To the reader: each result here is what a machine-learned model estimates the named functional would give, not a calculation or measurement. Some random noise has been added.

According to estimated r2SCAN, the relaxed work of separation (cost per unit area of detaching the film, with the impurity on the more favourable face) for the Ta(110)/AlF3(10-10) interface with 10.0 Ti atoms per square nanometre (remark: not checked against measurements) equals 1.5 J/m².
For Ga on Si(111) with the Ag_i defect at the interface (remark: an idealized interface), the estimated r2SCAN segregation energy per atom (most stable interface position minus a position inside the semiconductor) is -2.32 eV.
With estimated HSE06, the binding energy of the complex (positive = bound) for neutral pair from neutral constituents for a defect pair of substitutional C on the Se site and substitutional P on the W site in 2H-WSe2 is 0.7 eV.
With exchange and correlation described by estimated r2SCAN, the relaxed separation work (lower of the values for leaving the impurity on the film or on the substrate) for an overlayer of Ni(111) on RuO2(100) with a sheet density of 7.2e14 F atoms per cm² at the buried interface (remark: not checked against measurements) is 1.9 J/m².
The estimated r2SCAN data give the relaxed separation work (lower of the values for leaving the impurity on the film or on the substrate) for Ir(001) on Li2SiO3(100) with 0.35 ML of Zr trapped beneath the film (remark: not checked against measurements) as 1.4 J/m².
For the total binding energy for the vacancy-centred Zn3AsV cluster in Si-I (remark: all defects neutral), the estimated HSE06 value is about 7.2 eV.
[estimated HSE06] The binding energy (positive if they attract) (between neutral defects) for vanadium replacing Ge next to an interstitial F atom in zincblende Si₀.₅Ge₀.₅ (ordered alloy structure) is about 1.79 eV.
Q: What is the estimated HSE06 binding energy (positive if they attract) (between neutral defects) for the barium–zinc complex ($\mathrm{Ba_{Ge}}$–$\mathrm{Zn_{Si}}$) in zincblende Si$_{0.5}$Ge$_{0.5}$ (ordered mixed crystal)? A: about 1.5 eV.
Estimated r2SCAN predicts the segregation energy per atom (most stable interface position minus a position inside the semiconductor) for the S interstitial sitting between the a-HfSiO4 film and the Si(100) surface (remark: an idealized interface; a learned potential made the glass) to be -2.29 eV.
For Be on Si's site next to interstitial W in zinc-blende SiGe (F-43m, an ordered alloy), the complex binding energy for neutral defects (> 0 is attractive) at the estimated HSE06 level of theory is 2.1 eV.
The binding energy of the complex (neutral pair from neutral constituents, energy cost of separating the pair) obtained with estimated HSE06 for the vacancy-Nb pair (V_N–Nb_Al) in wurtzite AlN (P6₃mc, no. 186) is 1.43 eV.
Density functional theory with estimated HSE06 puts the binding energy Eb (neutral pair from neutral constituents, positive means attraction) for a Cd_Si-Sn_Si pair in zinc-blende Si₀.₅Ge₀.₅ (an ordered alloy) at 0.2 eV.
Estimated r²SCAN+rVV10 puts the work of separation for W(110) on B-terminated Mo2B(001) with 6.5e14 Cr atoms per square centimetre between them (remark: this method has passed no lab check, and failed one on pairs that react) at 4.33 J/m².
In this work, the incremental binding energy (separate cluster and interstitial minus the combined complex, all neutral) for the complex formed when one vanadium atom in an interstitial position joins a monovacancy with four Te substituted in its first shell in silicon-I at the estimated HSE06 level is about 0.67 eV.
In estimated HSE06, the binding energy E_b (neutral defects, positive means attraction) associated with the Be-Sb pair (Be_Ce–Sb_O) in ceria (CeO2) is about 5.4 eV.
